All results below come from a machine-learned surrogate that estimates what the named method would give; none is a calculation or measurement. Some random noise has been added.

Our estimated HSE06 hybrid DFT estimate of the association energy for neutral defects (positive = bound) for a vacancy of Zn next to interstitial Cu in zinc-blende ZnS (F-43m) is 5.2 eV.
If estimated HSE06 hybrid DFT is used for the $\mathrm{V_{Zn}}$–$\mathrm{Cr_{Zn}}$ pair in wurtzite ZnO, the resulting association energy for neutral pair from neutral constituents (positive = bound) is 3.2 eV.
For the binding energy of the complex (neutral pair from neutral constituents, positive = bound) of the vacancy-Na pair (V_Hf–Na_Si) in hafnium orthosilicate (I41/amd), estimated HSE06 hybrid DFT yields about 2.8 eV.
For a defect pair of a substitutional Si impurity at the As site and a substitutional La impurity at the Ga site in GaAs (gallium arsenide), we find the estimated HSE06 hybrid DFT binding energy Eb (energy cost of separating the pair) for neutral pair from neutral constituents to be -0.06 eV.
For the complex binding energy (isolated defects minus complex) for neutral defects of a complex of an interstitial Hf atom and an interstitial Mn atom in alpha-GaN, estimated HSE06 hybrid DFT yields about 1.8 eV.
With estimated HSE06 hybrid DFT, the binding energy (positive if they attract) (between neutral defects) for a sulfur atom occupying an oxygen lattice site next to interstitial sodium (S_{O}–Na_{i}) in wurtzite zinc oxide is about -0.30 eV.
The binding energy E$_b$ for neutral pair from neutral constituents (energy released on pairing) obtained with estimated HSE06 hybrid DFT for a P-for-O substitution paired with an As-for-O substitution in zircon-type hafnium orthosilicate is about 1.3 eV.
If you need the binding energy of the complex for neutral defects (positive if bound) for substitutional Bi on the O site neighboring a vacancy on the O sublattice in sinoite (disilicon dinitride oxide), estimated HSE06 hybrid DFT gives 2.49 eV.
Based on estimated HSE06 hybrid DFT, the complex binding energy for neutral defects (> 0 is attractive) for the Co(Al)-Pdᵢ complex in B3 AlAs is estimated at 1.00 eV.
Estimated HSE06 hybrid DFT predicts the pairing energy (neutral defects, energy released on pairing) for P on O's site next to interstitial vanadium in cubic Y2O3 (Ia-3) to be about 4.5 eV.
Checked the estimated HSE06 hybrid DFT binding energy (positive if they attract) (between neutral defects) for the Mn_{i}–Br_{O} center in A-lanthanum oxide and got -0.96 eV.
Checked the estimated HSE06 hybrid DFT binding energy E_b (neutral pair from neutral constituents, positive = bound) for Ti in an interstitial position paired with P on the Al site in alpha-Al2O3 (R-3c) and got 3.57 eV.
The estimated HSE06 hybrid DFT result for the complex binding energy (positive if bound) for neutral defects of Zn at an interstitial site complexed with vanadium at an interstitial site in tetragonal SnO is 0.96 eV.
